ML estimates for possibly hypothetical materials

Q: What does ML-r2SCAN give for Sr3Rh4Sb4 [Immm]?
A: The resistivity times mean free path along worst axis is 44 ×10⁻¹⁶ Ω m².

Task: estimate the ML-r2SCAN with HSE06 band edges result for N on Se's site in CdBeSe2 [Pna21] (in the growth that favours it most) (remark: further charges may be stable).
Answer: formation energy with Fermi level at valence band top (charge -1) 3.5 eV

Q: What does ML-r2SCAN give for Zr$_3$SiC$_2$ [#5]?
A: The permittivity at 633 nm (ε2) is 19.

Task: estimate the ML-r2SCAN result for ordered Sc$_3$Al$_{0.5}$Ga$_{0.5}$ [#123].
Answer: interband ε2 (0.5 eV) 45

Task: estimate the ML-r2SCAN result for ZrIr$_4$Zn$_2$Al [#123].
Answer: Young's modulus 272 GPa

Q: What does ML-r2SCAN give for Sm2MgAl12Cu2Pd2 [C2/m]?
A: The mean interband ε2 from 800 to 2500 nm is 43.

Task: estimate the ML-r2SCAN result for Y$_3$NbO$_7$ [#62] (calculated at 300 K).
Answer: heat capacity weighted anharmonic linewidth percent of frequency 4.0

Q: What does ML-r2SCAN give for Pm$_6$Zr$_3$Ta$_3$Te$_2$As$_6$O$_{48}$ [#146]?
A: The hole mass (in the ab plane) is 17 m_e.